Machine-learning estimates, not calculations

ML-predicted r2SCAN+rVV10 run on P63/mmc Be(0001) on R-3m NaYS2(10-14) (remark: this method failed a lab check: work of separation) finished: interface separation energy = 0.67 J/m2
ML-predicted r2SCAN+rVV10 run on hexagonal TaSi₂(0001)/cubic BaSnO₃(100) (remark: this method failed a lab check: work of separation) finished: interface separation energy = 2.09 J/m2
ML-predicted r2SCAN+rVV10 run on cubic LiI(110)/cubic ZnGa₂O₄(100) finished: interface separation energy = 1.08 J/m2
ML-predicted r2SCAN+rVV10 run on α-Al(110)/cubic La(100) finished: interface separation energy = 2.32 J/m2
ML-predicted r2SCAN+rVV10 run on cubic YH₂(111)/orthorhombic Ca₃VN₃(010) (remark: this method failed a lab check: work of separation) finished: interface separation energy = 0.92 J/m2
ML-predicted r2SCAN+rVV10 run on cubic YbHg(111)/cubic ScNiBi(110) (remark: this method failed a lab check: work of separation) finished: interface separation energy = 1.94 J/m2
ML-predicted r2SCAN+rVV10 run on monoclinic Pt₆Si₅(001)/cubic SnF₃(111) (remark: this method failed a lab check: work of separation) finished: interface separation energy = 0.79 J/m2
ML-predicted r2SCAN+rVV10 run on orthorhombic Nb₂C(100)/wurtzite-stannite Cu₂ZnSiS₄(010) (remark: this method failed a lab check: work of separation) finished: interface separation energy = 2.1 J/m2
ML-predicted r2SCAN+rVV10 run on cubic TmMg(100)/hexagonal Ta₂GaC(0001) finished: interface separation energy = 3.39 J/m2
ML-predicted r2SCAN+rVV10 run on Rh(111) on VSi-ended V3Si(001) (A15 structure) (remark: this method has passed no lab check, and failed one on pairs that react) finished: work of interfacial separation per unit area = 5.79 J/m2
ML-predicted r2SCAN+rVV10 run on monoclinic TaSb₂(001)/D022 NbGa₃(101) finished: interface separation energy = 2.65 J/m2
ML-predicted r2SCAN+rVV10 run on cubic PrB₆(111)/hexagonal TaS₂(0001) finished: interface separation energy = 0.99 J/m2